MgGdB5O10 [No. 14]; ML-r2SCAN shifted to the HSE06 gap; direct optical absorption coefficient α at λ = 589 nm: 0.0 per μm